Values estimated by a neural network for real and hypothetical materials (not calculations).

| compound | space group | system | theory | result |
|---|---|---|---|---|
| CdZn3S4 | P-43m | at 300 K | ML-r2SCAN+rVV10 | isotopically pure κph 15 W/m·K |
| Sr3Al2Ga2PtO11 | P21/c | temperature: 300 | ML-DFT-r2SCAN | directionally averaged lattice thermal conductivity κl at 300 K for a monoisotopic composition (Peierls–Boltzmann equation, r2SCAN) 2.5 W/m·K |